# Surrogate-model predictions for known or invented materials (not first-principles results)

Within ML-DFT-r2SCAN, Ga5Ca3 in No. 43 is found to have a bulk modulus B_0 of 50.3 GPa.
The (130) surface of BaNiF4 in Cmc21 (from the bulk band edges) was studied in ML-DFT-HSE06, where its E_vac − E_VBM equals 7.43 eV.
Within ML-DFT-r2SCAN, a film of AuSn on Ge (110) is found to have an interface energy of 0.63 J m-2.
ZnO (11-20) on a 4H SiC (11-20) substrate was studied in ML-r2SCAN+rVV10 with HSE06 band edges, where its ΔE_v (film relative to the substrate) equals -1.68 eV.